README: all listed values are machine-learned estimates of what the stated method would give and should not be cited as calculations or measurements. Some random noise has been added.

Turning to a single Ca atom replacing Ti and H substituting for O in adjacent positions in the TiO2 (I41/amd) lattice, the surrogate HSE06 neutral-pair binding energy amounts to about 1.2 eV.
For the Al2CV complex in Ge (Fd-3m), the total complex binding energy (summed formation energies of the neutral constituents minus that of the neutral cluster) at the surrogate HSE06 level of theory is 1.0 eV.
The relaxed separation energy per unit area obtained with surrogate r2SCAN+rVV10 for K(110) on Ta-ended tungsten carbide-type TaN(0001) with 1.3e15 atoms/cm² of S trapped beneath the film (remark: this method has passed no lab check, and failed one on pairs that react) is 1.12 J/m².
Property: binding energy of the added interstitial; system: the Ag interstitial held at a cluster of four Ga substituted next to a vacancy in Ge (Fd-3m) (remark: all defects neutral); surrogate HSE06 value: about 3.64 eV.
Applied to an interface holding 7.2 atoms/nm² of Cl between Nb(110) and Ta-ended TaN(0001) (tungsten carbide structure) (remark: not checked against measurements), surrogate r2SCAN gives the relaxed work of adhesion as 0.15 J/m².
For the neutral-pair binding energy of the Mo_i defect with one Be atom in place of a host B atom as its nearest neighbour in zinc-blende BAs, surrogate HSE06 yields 2.8 eV.
For a dopant-vacancy complex of composition SAl3V in Si, the vacancy-dopant cluster binding energy (amount by which the neutral cluster lies below all its isolated neutral parts) at the surrogate HSE06 level of theory is 6.3 eV.
Applied to interstitial Ta at the interface that Si(111) forms with Re (remark: an idealized interface), surrogate r2SCAN gives the segregation energy (final minus initial energy as the dopant leaves the semiconductor interior for the best interface site) as about -1.9 eV.
We report the surrogate r2SCAN+rVV10 relaxed separation work (lower of the values for leaving the impurity on the film or on the substrate) for the Ga(010)/CoSi(001) (FeSi structure) interface with an amount of F equivalent to 1.38 ML (remark: this method has passed no lab check, and failed one on pairs that react) as 1.3 J/m2.
The surrogate HSE06 value of the binding energy (energy released when two neutral defects form a neutral pair) for Te substituting for S as a nearest neighbour of the Pt_Zn substitutional defect in ZnS (F-43m) is 0.6 eV.
Surrogate r2SCAN+rVV10 puts the work of separation (relaxed separated slabs minus the joined interface, per unit area, with the impurity on its preferred side) for an interface holding Cl at a coverage of 0.58 ML between Pb(001) and WSi2(110) (molybdenum disilicide structure) (remark: this method has passed no lab check, and failed one on pairs that react) at 0.7 J/m².
For the relaxed film-substrate work of separation for Cr(110)/MgO(001) (rock salt structure) with 8.8 atoms of O per square nanometre between film and substrate (remark: not checked against measurements), the surrogate r2SCAN value is 0.7 J/m2.
We consider substitutional As on the S site and Mn on the Mo sublattice side by side in MoS2 (P63/mmc), for which the surrogate HSE06 neutral binding energy (referenced to the two isolated neutral defects, positive if pairing is favoured) is 0.9 eV.
